- monoclinic Nb$_3$Pt$_4$Al$_2$ (C2/m): ML-r2SCAN interband imaginary permittivity ε″ at 1.25 eV 37.3